Rough figures, taken from calculations and perturbed at random

formula	system	theory	migration energy barrier along the [0 0 1] direction [eV]
AlN	interstitial H (Hᵢ) diffusion, q = -1	approximate HSE06	2.32